compound	space group	theory	incompressibility [GPa]
Zn2ZrMg	P4/mmm	ML-r2SCAN+rVV10	89